Machine-learning estimates, not calculations

Calculations on Sr(001) on CaO(001) (rock salt structure) with ML-predicted r2SCAN+rVV10 (remark: this method failed a lab check: a work of adhesion's change between two substrates) yield a work of separation (WoS) of 0.35 J/m^2.
With ML-predicted r2SCAN+rVV10, we obtain for R-3c AlF3(10-14) on I4/mmm CaO2(001) a work of interfacial separation of 0.49 J/m^2.
With ML-predicted r2SCAN+rVV10, we obtain for orthorhombic Sr<sub>3</sub>P<sub>4</sub>(110) on top of orthorhombic BaTiO<sub>3</sub>(100) a work of interfacial separation of 1.32 J/m^2.
Calculations on orthorhombic TiSi(110) on top of brownmillerite-type Ca<sub>2</sub>Al<sub>2</sub>O<sub>5</sub>(010) with ML-predicted r2SCAN+rVV10 (remark: this method failed a lab check: work of separation) yield a work of interfacial separation of 1.83 J/m^2.
Calculations on cubic Pd<sub>13</sub>Te<sub>3</sub>(100) on top of tetragonal NiF<sub>2</sub>(100) with ML-predicted r2SCAN+rVV10 (remark: this method failed a lab check: work of separation) yield a work of interfacial separation of 0.75 J/m^2.
With ML-predicted r2SCAN+rVV10, we obtain for W(110)/Zr-ended CaZrO<sub>3</sub>(010) (orthorhombic perovskite type) (remark: this method failed a lab check: a work of adhesion's change between two substrates) a work of separation (WoS) of 1.98 J/m^2.
Calculations on La(001)/CaF<sub>2</sub>(111) (fluorite type) with ML-predicted r2SCAN+rVV10 (remark: this method failed a lab check: a work of adhesion's change between two substrates) yield a work of separation (WoS) of 0.52 J/m^2.
Calculations on cubic AcH<sub>2</sub>(111) on top of cubic V<sub>3</sub>Si(111) with ML-predicted r2SCAN+rVV10 yield a work of interfacial separation of 1.95 J/m^2.
With ML-predicted r2SCAN+rVV10, we obtain for marcasite-type OsSb<sub>2</sub>(110) on top of tetragonal AgGaSe<sub>2</sub>(101) a work of interfacial separation of 0.66 J/m^2.
With ML-predicted r2SCAN+rVV10, we obtain for orthorhombic HfSi<sub>2</sub>(001) on top of fcc Th(100) a work of interfacial separation of 2.81 J/m^2.
With ML-predicted r2SCAN+rVV10, we obtain for Al(001)/LaAlO<sub>3</sub>(11−20) (rhombohedral perovskite type) (remark: this method failed a lab check: a work of adhesion's change between two substrates) a work of separation (WoS) of 1.33 J/m^2.
With ML-predicted r2SCAN+rVV10, we obtain for hexagonal WC(11-20) on top of cubic TiN(100) a work of interfacial separation of 2.37 J/m^2.
Calculations on cubic TiRu(110) on top of rhombohedral ZnPdF<sub>6</sub>(01-12) with ML-predicted r2SCAN+rVV10 (remark: this method failed a lab check: work of separation) yield a work of interfacial separation of 5 J/m^2.
Calculations on V(110)/Sr-ended SrHfO<sub>3</sub>(101) (orthorhombic perovskite type) with ML-predicted r2SCAN+rVV10 (remark: this method failed a lab check: a work of adhesion's change between two substrates) yield a work of separation (WoS) of 1.73 J/m^2.
Calculations on tetragonal CrO<sub>2</sub>(110) on top of delafossite CuCrO<sub>2</sub>(01-12) with ML-predicted r2SCAN+rVV10 (remark: this method failed a lab check: work of separation) yield a work of interfacial separation of 1.31 J/m^2.
With ML-predicted r2SCAN+rVV10, we obtain for Fm-3m Co2FeAl(111) on P-3m1 PdTe2(0001) a work of interfacial separation of 3.08 J/m^2.
Calculations on rutile RuO<sub>2</sub>(100) on top of cubic CoAl(110) with ML-predicted r2SCAN+rVV10 yield a work of interfacial separation of 3.26 J/m^2.
Calculations on orthorhombic CrB(010) on top of α2-Ti<sub>3</sub>Al(10-10) with ML-predicted r2SCAN+rVV10 yield a work of interfacial separation of 5.36 J/m^2.
With ML-predicted r2SCAN+rVV10, we obtain for orthorhombic La<sub>2</sub>TiO<sub>5</sub>(100) on top of tetragonal ZnSnP<sub>2</sub>(110) a work of interfacial separation of 1.54 J/m^2.
Calculations on tetragonal Cu<sub>2</sub>ZnSiTe<sub>4</sub>(001) on top of orthorhombic RuAs<sub>2</sub>(101) with ML-predicted r2SCAN+rVV10 yield a work of interfacial separation of 1.23 J/m^2.
With ML-predicted r2SCAN+rVV10, we obtain for fluorite-type NiSi<sub>2</sub>(110) on top of B2 VTc(110) a work of interfacial separation of 4.27 J/m^2.
With ML-predicted r2SCAN+rVV10, we obtain for cubic ZnS(100) on top of cubic Cs<sub>2</sub>TeCl<sub>6</sub>(100) a work of interfacial separation of 0.26 J/m^2.
Calculations on δ-Ni<sub>2</sub>Si(001) on top of tetragonal SnO<sub>2</sub>(101) with ML-predicted r2SCAN+rVV10 (remark: this method failed a lab check: work of separation) yield a work of interfacial separation of 2.44 J/m^2.
Calculations on β′-NbRu(101) on top of chalcopyrite ZnSnSb<sub>2</sub>(110) with ML-predicted r2SCAN+rVV10 (remark: this method failed a lab check: work of separation) yield a work of interfacial separation of 2.36 J/m^2.
Calculations on Pm-3m LaB6(111) on I41/amd YPO4(110) with ML-predicted r2SCAN+rVV10 (remark: this method failed a lab check: work of separation) yield a work of interfacial separation of 0.91 J/m^2.
Calculations on cubic ScPt<sub>3</sub>(100) on top of D03 Fe<sub>3</sub>Al(100) with ML-predicted r2SCAN+rVV10 yield a work of interfacial separation of 5.17 J/m^2.
Calculations on C15 YRh<sub>2</sub>(100) on top of tetragonal Fe<sub>2</sub>B(211) with ML-predicted r2SCAN+rVV10 yield a work of interfacial separation of 3.44 J/m^2.
Calculations on P63/mmc CrSb(0001) on Pnma MoGe2(001) with ML-predicted r2SCAN+rVV10 yield a work of interfacial separation of 2.53 J/m^2.
With ML-predicted r2SCAN+rVV10, we obtain for Pu2C3-type Y<sub>2</sub>C<sub>3</sub>(110) on top of η′-Cu<sub>6</sub>Sn<sub>5</sub>(100) a work of interfacial separation of 1.98 J/m^2.
Calculations on TaN(10-11) [P-62m] on top of orthorhombic YSi(010) with ML-predicted r2SCAN+rVV10 yield a work of interfacial separation of 2.24 J/m^2.
With ML-predicted r2SCAN+rVV10, we obtain for cubic Co<sub>2</sub>MnGa(100) on top of rhombohedral RbLuS<sub>2</sub>(0001) (remark: this method failed a lab check: work of separation) a work of interfacial separation of 0.4 J/m^2.
Calculations on α-Pt<sub>2</sub>Si(100) on top of η′-Cu<sub>6</sub>Sn<sub>5</sub>(001) with ML-predicted r2SCAN+rVV10 yield a work of interfacial separation of 2.43 J/m^2.